Neural-network predictions (not simulated directly):

SrGeSe2 (Pmc2_1, no. 26) by ML-r2SCAN+rVV10 => hole mass 0.63 m_e
amorphous Tb0.6Ga0.4O1.5 on 4H-SiC by ML-r2SCAN with hybrid band edges (remark: a learned potential made the glass; this method failed a lab check; 4f levels left out) => electron barrier -0.22 eV
amorphous SiO2/HfO2 with a mixed-oxide dipole layer (75% Ti, 25% Nd) by ML-DFT-r2SCAN (remark: a learned potential made the glass; this method failed a lab check; the HfO2 is largely crystalline) => threshold shift -0.186 V
film of YIr2 on Ge(111) by ML-DFT-r2SCAN => interface energy 0.28 J/m²
amorphous Sb64Al25Y11 oxynitride with 11% N by ML-DFT-r2SCAN (remark: a learned potential made the glass) => formation energy -2.07 eV/atom
Sc3Ge2SbTe8 (Cm, no. 8), Sc-on-Ge antisite defect, in the growth regime where the defect forms most readily by ML-r2SCAN with HSE06 band edges (remark: further charges may be stable) => formation energy with Fermi level in mid gap 0.46 eV
ScIr3 (Pm-3m, no. 221), (111) slab by an ML model of the study of adsorption in HSE06 (starting from r2SCAN's structures) => adsorption energy of CO by HSE06 -2.53 eV
Ba4Al6O13 (C2) by ML-DFT-r2SCAN => bulk modulus 86 GPa